# ML estimates for possibly hypothetical materials (not simulated directly)

Ag3CoF6 [C2/m] | ML-r2SCAN+U and HSE06 | optical permittivity ε_opt: 3.2